Output of a DFT surrogate for possibly hypothetical materials (not calculations):

A fluorine-for-tellurium substitution in HgTe (space group P6_422) was studied in ML-r²SCAN+rVV10 with HSE06 band edges (remark: further charges may be stable), where its transition level ε(0/+) measured from the VBM equals 0.63 eV.
Within ML-hybrid DFT (HSE06), an aluminum-for-magnesium substitution in Mg3BN3 (space group P6_3/mmc) (remark: further charges may be stable) is found to have a transition level ε(0/+) measured from the VBM of 2.42 eV.
Within ML-hybrid DFT (HSE06), an oxygen-for-arsenic substitution in skutterudite IrAs3 (remark: further charges may be stable) is found to have a transition level ε(0/+) measured from the VBM of 0.01 eV.
Within ML-r²SCAN with HSE06 band edges, a carbon-for-boron substitution in LiSrB3S6 (space group Cc) (remark: further charges may be stable) is found to have a transition level ε(0/+) measured from the VBM of 1.78 eV.
Pb on In's site in InVO4 (space group P2/c) was studied in ML-hybrid DFT (HSE06) (remark: further charges may be stable), where its transition level ε(0/+) measured from the VBM equals 2.14 eV.
Within ML-hybrid DFT (HSE06), Ge on Ag's site in AgLiGeSiSe4 (space group I-4m2) (remark: further charges may be stable) is found to have a transition level ε(0/+) measured from the VBM of 1.21 eV.
Within ML-hybrid DFT (HSE06), Sc on Li's site in LiIn2AgTeSe3 (space group R3) (remark: further charges may be stable) is found to have a transition level ε(0/+) measured from the VBM of 1.54 eV.
A carbon monovacancy in C12H12CdCl2N2O2 (space group P-1) was studied in ML-DD-RSH-CAM (remark: further charges may be stable), where its transition level ε(0/+) measured from the VBM equals 0.88 eV.
Within ML-r²SCAN with HSE06 band edges, a cobalt-for-germanium substitution in GeSi3 (space group P-4m2) (remark: further charges may be stable) is found to have a transition level ε(0/+) measured from the VBM of 0.18 eV.
A fluorine-for-sulfur substitution in Tl3BiS3 (space group R3m) was studied in ML-r²SCAN+rVV10 with HSE06 band edges (remark: further charges may be stable), where its transition level ε(0/+) measured from the VBM equals 1.46 eV.
O vacancy in Ca2(Se2O5)(SeO3) (space group P-1) was studied in ML-r²SCAN with HSE06 band edges (remark: further charges may be stable), where its transition level ε(0/+) measured from the VBM equals 2.08 eV.
Within ML-r²SCAN+rVV10 with HSE06 band edges, a sulfur-on-tin antisite defect in Al4SnS7 (space group Pc) (remark: further charges may be stable) is found to have a transition level ε(0/+) measured from the VBM of 0.61 eV.